Surrogate-model predictions

monoclinic HfO2 [P21/c], nearest-neighbor pair of a Cu interstitial and F replacing an O atom by ML-HSE06 (remark: shallow levels aren't counted) -> +3/+2 level, VBM-referenced 2.07 eV
wurtzite AlN, Te on the N sublattice directly beside an extra Na atom between lattice sites by surrogate HSE06 -> pair binding energy at total charge 0 1.47 eV
theta-Al2O3 [C2/m], nearest-neighbor pair of a Li_i interstitial and a Zr_Al substitution by ML-estimated HSE06 -> reaction energy gain for Zr_Al(-1) + Li_i(+1) → Zr_Al–Li_i(0) 1.17 eV
Si, diffusing Fe interstitials in the +3 charge state, diamond-cubic by ML-HSE06 -> migration barrier 0.91 eV
β-Ga2O3, substitutional Ge on the Ga site paired with the Zn_Ga substitutional defect at nearest-neighbour distance by ML-predicted HSE06 (remark: shallow levels aren't counted) -> +2/+1 level, VBM-referenced 0.33 eV
germanium, O_Ge-F_i pair by estimated HSE06 -> stabilization energy of the pair in O_Ge(0) + F_i(-1) → O_Ge–F_i(-1) 1.1 eV
rutile TiO2 [P42/mnm], nearest-neighbour configuration of the Cu interstitial and the V_Ti defect by estimated HSE06 -> pair binding energy at total charge +1 1.51 eV
zircon (ZrSiO4), Ca_Zr-Y_Zr pair by estimated HSE06 (remark: shallow levels aren't counted) -> transition level above valence band (+1/0) 0.14 eV
bulk hexagonal BN, substitutional Be on the B sublattice paired with a Zn atom occupying a B site by surrogate HSE06 -> complex binding energy with E_F at the conduction band's bottom -1.12 eV
zinc-blende GaP [F-43m], Cd on Ga's site next to Sn on Ga's site by ML-HSE06 -> binding energy (attraction positive) for Cd_Ga(-1) + Sn_Ga(+1) → Cd_Ga–Sn_Ga(0) 0.34 eV
zinc-blende ZnTe, substitutional W on the Zn site adjacent to interstitial Li by ML-predicted HSE06 (remark: shallow levels aren't counted) -> thermodynamic +3/+2 level above the valence band 0.16 eV
bixbyite In2O3 [Ia-3], single K atom replacing In and the Hf_In substitutional defect on neighbouring sites by ML-predicted HSE06 -> pair binding energy at total charge +1 0.36 eV
zinc-blende GaSb [F-43m], O_Sb substitution next to a vacant Sb site by surrogate HSE06 -> binding energy for all-neutral constituents 1.06 eV
LiTaO3 [R3c], Zr on interstitial sites [+4], rhombohedral by ML-r2SCAN -> migration barrier 3.5 eV
HfZrO4 [Pc], substitutional W on the Hf sublattice beside a C atom occupying a Zr site, an ordered alloy by estimated HSE06 (remark: shallow levels aren't counted) -> transition level above valence band (-6/-7) 5.55 eV
C [Fd-3m], nearest-neighbour configuration of an extra Be atom between lattice sites and O occupying one C site by estimated HSE06 (remark: shallow levels aren't counted) -> +2/+1 thermodynamic level (from VBM) 0.38 eV